ML-r²SCAN+rVV10 with HSE06 band edges gives the P2₁/m TiS₃ (001)/P2₁ HfZrO₄ (001) [ferroelectric hafnia (100)] interface a VBO (TiS₃ − HfZrO₄) of 2.5 eV.